According to ML-r2SCAN meta-GGA, a-BiAsSe (atomic ratio Bi:As:Se = 32:13:55) (remark: a learned potential made the glass) has a static dielectric constant of 24. According to ML-r2SCAN meta-GGA, amorphous Zn41Te30Sc29 oxynitride with 43% N (remark: a learned potential made the glass) has a static dielectric constant of 19. According to ML-r2SCAN meta-GGA, a-Si–B–Al–O–N (21.6 at.% Si, 17.4 at.% B, 2.5 at.% Al, 29.2 at.% O and 29.2 at.% N) (remark: a learned potential made the glass) has a static dielectric constant of 5.4. According to ML-r2SCAN meta-GGA, a-Ta–La–Hf–O (16.7 at.% Ta, 10 at.% La, 5.5 at.% Hf and 67.8 at.% O) (remark: a learned potential made the glass) has a static dielectric constant of 20.